Formula & Functional & Remark & Estimated optical band gap E$_g$ from the Tauc plot [eV] \\
\hline
melt-quenched amorphous TiO$_2$-TeO$_2$-Al$_2$O$_3$ (molar ratio 73.7:21.1:5.3) & ML-r2SCAN with HSE06's shift & a learned potential made the glass; this method failed a lab check & 3.80 \\
amorphous Sn10In52Se38 & ML-r2SCAN with HSE06's shift & a learned potential made the glass; this method failed a lab check & 0.42 \\
melt-quenched amorphous Te$_{50}$As$_{28}$Si$_{22}$ & ML-r2SCAN with HSE06's shift & a learned potential made the glass; this method failed a lab check & 0.97 \\
amorphous Sn33Zr24In22Mg21 oxide & ML-r2SCAN with HSE06's shift & a learned potential made the glass; this method failed a lab check & 3.41 \\